Estimates, from a fitted model

ML-estimated hardness [GPa]:
Nb1.2Mn1.8 = 8.4
Ni3SmC (space group Pm-3m) = 5.6
Rh3Mg (space group Pm-3m) = 1.84
Ti0.3Mo0.7C = 25.9
ScTiNb = 2.33
Ag0.03Pd0.72Bi1.02Ir0.24S0.02Se0.94Pt0.02 = 3.07
Ti0.95Hf0.05 (space group P6_3/mmc) = 2.18
CoMnBSe = 5.6